Surrogate-model predictions

The (Ga(C)–V(C)) defect complex in 4H-SiC was studied in estimated HSE (remark: shallow levels aren't counted), where its transition level above valence band (+2/+1) equals 0.47 eV.